Learned estimates of DFT results for known or invented materials

Formula, Symmetry, System, Method, Remark, Result
HgK2GeSe2S2, "Pc, No. 7", -, ML-DFT-r2SCAN, -, shear modulus μ 9.7 GPa
HfN/ZnTe(110), -, -, ML-DFT-r2SCAN, -, energy per unit interface area 1.11 J/m2
Ge3Sn, P-4m2, "Ge migration by the vacancy mechanism, path: the easiest", ML-HSE06 on a learned potential's paths, -, diffusion barrier 0.50 eV
GeH2NCl2OF2, "Pmn21, No. 31", -, ML-DFT-r2SCAN, -, low-frequency dielectric constant 5.30
a-Fe47Co28Hf14B11 (at.%), -, -, ML-DFT-r2SCAN, a learned potential made the glass, material density 9.40 g cm⁻³
ZrCd(AlO3)2, C2/c, -, ML-r²SCANh, -, ε_∞ 3.35
ScK3As2, "Ibam, No. 72", -, ML-r²SCAN+rVV10, -, electron effective mass 0.56 m_0
Ga3Ir on amorphous ZrO2, -, -, ML-DFT-r2SCAN, a learned potential made the glass; this method failed a lab check, effective work function (EWF) 3.87 eV
amorphous Sb12Ge14Te55Se19, -, -, ML-r²SCAN with HSE06's shift, a learned potential made the glass; this method failed a lab check, predicted Tauc band gap 0.76 eV
NpSc3Cs3S8, "P-1, No. 2", -, ML-HSE06 + spin-orbit coupling, -, electron effective mass 5.9 m_0
Sn2Lu16Er3Sb3Te8, "C2/m, No. 12", -, ML-r²SCAN+rVV10, -, E_f -1.12 eV/atom
a-Si30Te22Se48 (at.%), -, -, ML-DFT-r2SCAN, a learned potential made the glass, static dielectric constant ε_0 7.14
ZrKCsTe3, "Cmcm, No. 63", -, ML-DFT-r2SCAN, -, effective hole mass 0.51 m_0
BaCd3S4, "P-43m, No. 215", -, ML-DFT-r2SCAN, -, ε_∞ 5.11
amorphous SiO2–HfO2 dielectric stack whose Al–Ta–O interlayer contains 10.9×10¹⁴ cations per square centimetre (50% Al and 50% Ta), -, -, ML-DFT-r2SCAN, a learned potential made the glass; this method failed a lab check; the HfO2 is largely crystalline, shift in threshold voltage 0.065 V
BaRe2O8, P-3m1, -, ML-DFT-r2SCAN, -, shear modulus μ 8.9 GPa
"junction between Hg0.5625Cd0.3125Mg0.125Te and Hg0.375Mg0.625S0.0625Te0.9375, coherently strained to (110)-oriented CdSe0.375Te0.625", -, -, ML-HSE06 + spin-orbit coupling, this method failed a lab check, valence-band edge of Hg0.5625Cd0.3125Mg0.125Te above that of Hg0.375Mg0.625S0.0625Te0.9375 0.50 eV
CrFeSn4O10, P4/mmm, -, ML-r²SCAN+U, -, bulk modulus B 195 GPa
ordered Sr0.5Ca0.5Ni7O8 (301) surface, "P21, No. 4", -, ML-DFT-r2SCAN, -, surface energy per unit area 1.08 J/m2
amorphous In70Sn16Zn14 oxide, -, -, ML-r²SCAN+rVV10, a learned potential made the glass, material density 6.73 g cm⁻³
a-Ti0.58Sc0.42O0.82N0.65, -, -, ML-r²SCAN+rVV10, a learned potential made the glass, formation energy per atom -2.67 eV/atom
"a-TeO2–GeO2 (64 mol% TeO2, 36 mol% GeO2)", -, -, ML-r²SCAN+rVV10, a learned potential made the glass, material density 5.14 g cm⁻³
Na5Ca12Ga5Ag9Ir2, Cmcm, -, ML-DFT-r2SCAN, -, E_f -0.31 eV/atom
amorphous Y25Sb9S66, -, -, ML-r²SCAN with HSE06's shift, a learned potential made the glass; this method failed a lab check, predicted Tauc band gap 2.40 eV